Approximate values: calculated results with some random noise added.

Note on AlGaN2 (10-10) contacted by Zr2Ni (remark: this method failed its lab check): hole barrier height with approximate r2SCAN with HSE06 band edges is 2.2 eV.
The approximate r2SCAN+rVV10 with HSE06 band edges hole barrier height for a ThN (110)/Cu2O (110) stack (remark: this method failed a lab check: a barrier's change between two metals on one substrate) is about 1.28 eV.
The approximate r2SCAN with HSE06 band edges value of the hole barrier height for Si (111) contacted by Nb3Te (remark: this method failed its lab check) is about 0.3 eV.
The predicted hole barrier height for a BaNbO3 (110)/CuInSe2 (110) stack (remark: this method failed a lab check: a barrier's change between two metals on one substrate), using approximate r2SCAN+rVV10 with HSE06 band edges, is about 1.15 eV.
Approximate r2SCAN with HSE06 band edges hole barrier height for Si (001) contacted by ScAg4 (remark: this method failed its lab check): 1.16 eV.
Property: hole barrier height; system: Ga2AsSb (001) contacted by ZrSi2 (remark: this method failed a lab check: a barrier's change between two contacts on one III–V crystal; this method failed a lab check: a barrier's change between two nitrides or other such compounds on Si or Ge); approximate r2SCAN with HSE06 band edges value: about 0.5 eV.
The approximate r2SCAN with HSE06 band edges prediction for the hole barrier height of a-Al2O3 covered by crystalline Re3Ni, with 2 interfacial O atoms per nm² (remark: a learned potential made the glass; doubtful) is about 4.23 eV.
The value we adopt for the approximate r2SCAN with HSE06 band edges hole barrier height of AlSb (001) contacted by Ti2Ga3 (remark: this method failed its lab check) is about 0.5 eV.
Entry for a TbZn (110)/Bi2Se3 (0001) stack (remark: this method failed a lab check: a barrier's change between two metals on one substrate; 4f levels left out): approximate r2SCAN+rVV10 with HSE06 band edges hole barrier height = 1.54 eV.
The table lists the approximate r2SCAN with HSE06 band edges hole barrier height for 6H-SiC (0001) contacted by Yb3Ge5 (remark: this method failed its lab check) as about 2.32 eV.
We consider Nb3Lu on amorphous Al2O3 (remark: a learned potential made the glass; doubtful), for which the approximate r2SCAN with HSE06 band edges hole barrier height is 5.6 eV.
The approximate r2SCAN with HSE06 band edges number for the hole barrier height of a-Al2O3 covered by crystalline HfZrN2, with 7 interfacial O atoms per nm² (remark: a learned potential made the glass; doubtful) is about 3.5 eV.
Modelling H-terminated diamond (001) contacted by La3S4 (remark: this method failed its lab check) with approximate r2SCAN with HSE06 band edges, one finds that the hole barrier height is about 0.03 eV.
Entry for the Pt (100)–1L-WSe2 interface (remark: this method failed a lab check: a barrier's change between two contacts, against spectra): approximate r2SCAN+rVV10 with HSE06 band edges hole barrier height = about 0.52 eV.
For the hole barrier height of Cd2SeTe (001) contacted by NbN (remark: this method failed a lab check: a barrier's change between two contacts on one III–V crystal; this method failed a lab check: a barrier's change between two nitrides or other such compounds on Si or Ge), approximate r2SCAN with HSE06 band edges yields about 1.03 eV.
Note on α-Ga2O3 (0001) contacted by ErGa2 (remark: this method failed its lab check; 4f levels left out): hole barrier height with approximate r2SCAN with HSE06 band edges is about 4.69 eV.
